Surrogate-model predictions

Calculations on a Ca2Al2O5(010) (Ima2)/GaF3(01-12) (R-3c) junction with surrogate r2SCAN+rVV10 yield a work of separation of 1.8 J/m2.